## VSbSe [#14]
ML-r²SCAN results
spin polarisation of current: -7 %